Estimates for ideal, clean interfaces

{"compound": "Pm-3m ZrIr3(111) covered by Pm-3m NdCd(111)", "method": "ML-predicted r²SCAN+rVV10", "work of separation [J/m²]": 3.69}
{"compound": "P42/nmc ZrO2(101) covered by C2/m BaBiO3(001)", "method": "ML-predicted r²SCAN+rVV10", "work of separation [J/m²]": 0.87}